Compound	Functional	Remark	Valence band offset of In0.4375Ga0.5625P0.4375Sb0.5625 with respect to InAs [eV]
In0.4375Ga0.5625P0.4375Sb0.5625/InAs grown on InAs(110)	ML-HSE06 with spin–orbit coupling	this method failed a lab check	0.34